- tetragonal Ag4MoO5(100) [I-4, tetragonal]: ML-r2SCAN+U ionization energy 5.81 eV
- YBiO3 [C2/c], interstitial O, in the growth that favours it most: ML-r2SCAN with HSE06 band edges (remark: further charges may be stable) formation energy (E_F = E_g/2) 0.77 eV
- K3P [P63/mmc]: ML-r2SCANh estimated VBM–CBM gap 1.12 eV
- Cs5Ta4TiOF28 [P1]: ML-r2SCAN+rVV10 shear modulus of elasticity 7.4 GPa
- orthorhombic LiSiB6 [Imm2, orthorhombic]: ML-r2SCAN+rVV10, without spin-orbit coupling, over all directions electron band mass 0.54 m_0
- tetragonal PtMn4ZnIn2 [P4/mmm, tetragonal]: ML-r2SCAN unscreened plasma frequency 3.77 eV
- Al3Ti/HfSiO4 gate stack: ML-r2SCAN (remark: a learned potential made the glass; this method failed a lab check) effective work function (EWF) 3.90 eV
- orthorhombic Zr11Fe4Zn9 [Cmmm, orthorhombic], interstitial zirconium (Zr_i) diffusion, path: the easiest: ML-r2SCAN on a learned potential's paths E_mig 0.71 eV